Task: estimate the ML model of a dielectric-dependent hybrid+SOC result for the NaTa0.25Sb0.75O3–CaHfO3 heterointerface on PrScO3(001) (remark: this method failed a lab check).
Answer: CBO (CaHfO3 relative to NaTa0.25Sb0.75O3) 3.20 eV

Task: estimate the ML model of a dielectric-dependent hybrid+SOC result for the β-In0.25Ga1.75O3–β-Al1.25Ga0.75O3 heterointerface on β-Ga2O3(−201) (remark: this method failed a lab check).
Answer: CBO (β-Al1.25Ga0.75O3 relative to β-In0.25Ga1.75O3) 1.06 eV

Task: estimate the ML model of a dielectric-dependent hybrid+SOC result for the PbZr0.5Ti0.5O3–K0.5Na0.5SbO3 heterointerface on PbSnO3(001) (remark: this method failed a lab check).
Answer: CBO (K0.5Na0.5SbO3 relative to PbZr0.5Ti0.5O3) -2.61 eV

Q: What does an ML model of a dielectric-dependent hybrid+SOC give for the β-Ga2O3–β-Al0.25Ga1.75O3 heterointerface on β-AlIn0.5Ga0.5O3(−201) (remark: this method failed a lab check)?
A: The CBO (β-Al0.25Ga1.75O3 relative to β-Ga2O3) is 0.17 eV.

Task: estimate the ML model of a dielectric-dependent hybrid+SOC result for the PbTiO3–K0.5Ag0.5Ta0.75Sb0.25O3 heterointerface on SrTiO3(001) (remark: this method failed a lab check).
Answer: CBO (K0.5Ag0.5Ta0.75Sb0.25O3 relative to PbTiO3) 0.36 eV

Q: What does an ML model of a dielectric-dependent hybrid+SOC give for the β-Al1.25In0.25Ga0.5O3–β-Al0.25In0.5Ga1.25O3 heterointerface on β-Al0.5Ga1.5O3(010) (remark: this method failed a lab check)?
A: The CBO (β-Al0.25In0.5Ga1.25O3 relative to β-Al1.25In0.25Ga0.5O3) is -1.10 eV.

Task: estimate the ML model of a dielectric-dependent hybrid+SOC result for the Y0.5Bi0.5Al0.25In0.75O3–KTaO3 heterointerface on PbTiO3(001) (remark: this method failed a lab check).
Answer: CBO (KTaO3 relative to Y0.5Bi0.5Al0.25In0.75O3) -1.32 eV

Task: estimate the ML model of a dielectric-dependent hybrid+SOC result for BaZr0.25Ge0.75O3/BaTiO3 on KTaO3(001) (remark: this method failed a lab check).
Answer: CBO (BaTiO3 relative to BaZr0.25Ge0.75O3) -0.33 eV

Task: estimate the ML model of a dielectric-dependent hybrid+SOC result for β-In0.5Ga1.5O3/β-Al0.75Ga1.25O3 on β-AlIn0.25Ga0.75O3(001) (remark: this method failed a lab check).
Answer: CBO (β-Al0.75Ga1.25O3 relative to β-In0.5Ga1.5O3) 1.01 eV

Task: estimate the ML model of a dielectric-dependent hybrid+SOC result for the CaHfO3–CaSnO3 heterointerface on KTa0.5Sb0.5O3(001) (remark: this method failed a lab check).
Answer: CBO (CaSnO3 relative to CaHfO3) -2.24 eV

Task: estimate the ML model of a dielectric-dependent hybrid+SOC result for PbTiO3/K0.5Na0.5SbO3 on CaSnO3(001) (remark: this method failed a lab check).
Answer: CBO (K0.5Na0.5SbO3 relative to PbTiO3) -1.71 eV

Task: estimate the ML model of a dielectric-dependent hybrid+SOC result for Ca0.5Pb0.5Zr0.25Hf0.75O3/KTaO3 on Ba0.5Ca0.5ZrO3(001) (remark: this method failed a lab check).
Answer: CBO (KTaO3 relative to Ca0.5Pb0.5Zr0.25Hf0.75O3) -1.70 eV

Task: estimate the ML model of a dielectric-dependent hybrid+SOC result for Ca0.5Pb0.5SnO3/YScO3 on LaAl0.5Ga0.5O3(001) (remark: this method failed a lab check).
Answer: CBO (YScO3 relative to Ca0.5Pb0.5SnO3) 2.51 eV

Task: estimate the ML model of a dielectric-dependent hybrid+SOC result for NaTaO3/NaNbO3 on SrTiO3(001) (remark: this method failed a lab check).
Answer: CBO (NaNbO3 relative to NaTaO3) -0.77 eV

Q: What does an ML model of a dielectric-dependent hybrid+SOC give for the β-Al1.25In0.25Ga0.5O3–β-Al1.5In0.5O3 heterointerface on β-Ga2O3(−201) (remark: this method failed a lab check)?
A: The CBO (β-Al1.5In0.5O3 relative to β-Al1.25In0.25Ga0.5O3) is 0.24 eV.

Q: What does an ML model of a dielectric-dependent hybrid+SOC give for the LaScO3–PbSnO3 heterointerface on Ba0.5Sr0.5HfO3(001) (remark: this method failed a lab check)?
A: The CBO (PbSnO3 relative to LaScO3) is -2.55 eV.